Surrogate-model predictions

Compound, Theory, Remark, Work of separation [J/m²]
Fm-3m Fe3Si(100)/Fm-3m NaCl(110), ML-estimated r2SCAN+rVV10, this method failed a lab check: work of separation, 0.57
Pm-3n Mo3Ge(111) on Fm-3m Pt(111), ML-estimated r2SCAN+rVV10, -, 4.9
Pm-3m HoMg(110) on Cmc21 MoP2(010), ML-estimated r2SCAN+rVV10, -, 2.82
I4_1/amd CaCrO4(110)/P6_3/mmc Na3Sb(10-10), ML-estimated r2SCAN+rVV10, -, 0.63
Im-3m Nb(100)/Pm-3m VIr3(100), ML-estimated r2SCAN+rVV10, -, 5.27
Pa-3 PdSb2(100) on I4/mmm TaNi2(112), ML-estimated r2SCAN+rVV10, -, 3.32
P-6m2 NbN(10-10)/P4_2/mnm GeO2(100), ML-estimated r2SCAN+rVV10, this method failed a lab check: work of separation, 1.15
P4/mmm TaRu(110)/P6_3mc CdBr2(0001), ML-estimated r2SCAN+rVV10, this method failed a lab check: work of separation, 0.55
Fm-3m SrF2(111)/P-3m1 BaMg2Bi2(0001), ML-estimated r2SCAN+rVV10, -, 0.63
Im-3m Li(100)/I4/mcm CuAl2(101), ML-estimated r2SCAN+rVV10, -, 1.75
Pm-3m NdB6(111)/I4_1/amd YPO4(110), ML-estimated r2SCAN+rVV10, this method failed a lab check: work of separation, 1.1
Pnma IrSi(011)/Pm-3m YbIn(100), ML-estimated r2SCAN+rVV10, -, 2.63
P4_2/mnm SnO2(110)/Pbcn AlTaO4(010), ML-estimated r2SCAN+rVV10, -, 1.11
P-6m2 NbN(10-11)/Im-3m Nb(110), ML-estimated r2SCAN+rVV10, -, 4.39
Cmcm CaTi2O4(021)/P4_2/mnm Ti2N(210), ML-estimated r2SCAN+rVV10, -, 3.77
I4/mcm Pt3Ge(211)/P6_3/mmc Re(0001), ML-estimated r2SCAN+rVV10, -, 4.42
C2/m Ni3Sn4(100)/Fddd BaAu2P4(001), ML-estimated r2SCAN+rVV10, this method failed a lab check: work of separation, 2.21
B-terminated TaB2(0001) (aluminium diboride structure) covered by Cr(110), ML-estimated r2SCAN+rVV10, "this method has passed no lab check, and failed one on pairs that react", 4.65
I4_1md NbP(001)/Fd-3m Ge(110), ML-estimated r2SCAN+rVV10, this method failed a lab check: work of separation, 3.42
GaN(10−10) (wurtzite structure) covered by Pt3Sn(111), ML-estimated r2SCAN+rVV10, this method failed its lab check, 1.96
I4/mmm Sm2O2Te(101) on R-3m Ba2NF(0001), ML-estimated r2SCAN+rVV10, -, 0.83
Pm-3m MgAu(110)/Fdd2 Sr3As4(010), ML-estimated r2SCAN+rVV10, this method failed a lab check: work of separation, 0.89
Cmcm YSi(001)/P4/mmm Sr2Nb5O9(001), ML-estimated r2SCAN+rVV10, -, 1.37
R-3c RhF3(01-12) on Fm-3m Mg2Sn(111), ML-estimated r2SCAN+rVV10, -, 2.39
Pm-3m Ca3SnO(100) on P-3m1 BaMg2Bi2(10-11), ML-estimated r2SCAN+rVV10, -, 0.86
Fd-3m TiW(100) [bcc (100)]/P-3m1 SrMg2N2(0001), ML-estimated r2SCAN+rVV10, this method failed a lab check: work of separation, 2.24
NbSi2(0001) (C40 structure) covered by Pd(001), ML-estimated r2SCAN+rVV10, "this method has passed no lab check, and failed one on pairs that react", 4.45
I4/mcm TiSb2(101) on F-43m ScAuSn(110), ML-estimated r2SCAN+rVV10, this method failed a lab check: work of separation, 1.9
Pnma FeB(110) on Pm-3m Mg3NF3(100), ML-estimated r2SCAN+rVV10, this method failed a lab check: work of separation, 1.29
Ta2O5(110) (B-type pentoxide structure) covered by Pt(001), ML-estimated r2SCAN+rVV10, this method failed a lab check: a work of adhesion's change between two substrates, 1.2
Fm-3m BaTe(100)/Cmcm NaAlF4(010), ML-estimated r2SCAN+rVV10, -, 0.29
P6/mmm YSi2(10-11) on P21/c MoO2(010), ML-estimated r2SCAN+rVV10, -, 1.52